Compound, Symmetry, System, Method, Remark, IP [eV]
Hf3Se2S4 (001) surface, No. 12, from the bulk band edges, ML-HSE, -, 6.47
calcium metaniobate (CaNb2O6), No. 136, "(110) surface plane, from the bulk band edges", ML-r²SCAN, -, 7.15
potassium yttrium double tungstate (KYW2O8), No. 13, "(10-1) surface plane, from the bulk band edges", ML-HSE, -, 8.33
Na3MnTi2S6 (010) surface, No. 2, from the bulk band edges, ML-r2SCAN+rVV10, -, 4.18
SnYO(PO4), P-1, "(010) surface, from the bulk band edges", ML-r2SCAN+U, -, 6.32
Ba2CdSbP (001) surface, No. 11, from the bulk band edges, ML-HSE, -, 2.52
BaMg5As4 (11-23) surface, No. 164, from the bulk band edges, ML-r²SCAN, -, 3.77
SrCrF5 (010) surface, No. 19, from the bulk band edges, ML-HSE, -, 8.59
CoAl(BO3)2 (11-20) surface, No. 148, from the bulk band edges, ML-r²SCAN, -, 8.18
TbRhO3, Pnma, "(100) surface, from the bulk band edges", ML-r²SCAN, 4f levels left out, 4.93
SRO214 (Sr2RuO4), No. 61, "(100) surface plane, from the bulk band edges", ML-HSE, -, 4.22
CaTa(PO4)2 (11-1) surface, No. 12, from the bulk band edges, ML-r²SCAN, -, 4.94
OsAsP (031) surface, No. 31, from the bulk band edges, ML-HSE, -, 5.48
Tl2W2O7 (-111) surface, No. 2, from the bulk band edges, ML-r2SCAN+U, -, 6.62
C15H17N3OS (110) surface, No. 2, from the bulk band edges, ML-r2SCAN+rVV10, -, 5.34
K2ThO3 (101) surface, No. 15, from the bulk band edges, ML-HSE, -, 4.62
Ba2NiMoO6 (10-1) surface, No. 14, from the bulk band edges, ML-HSE, -, 6.75
Rb3AsSe4 (021) surface, No. 62, from the bulk band edges, ML-HSE, -, 4.87
ZrSi2O6 (110) surface, No. 15, from the bulk band edges, ML-r²SCAN, -, 7.42
BaCeP2 (11-20) surface, No. 166, from the bulk band edges, ML-HSE, -, 3.85
struvite-type TlMgAsO4·6H2O (110) surface, -, from the bulk band edges, ML-HSE, -, 7.25
BaTi2O2N2 (110) surface, No. 60, from the bulk band edges, ML-r²SCAN, -, 4.50
MgV2S4 (101) surface, No. 58, from the bulk band edges, ML-r²SCAN, -, 5.20
BaLa(O2)2 (1-10) surface, No. 2, from the bulk band edges, ML-r²SCAN, -, 4.17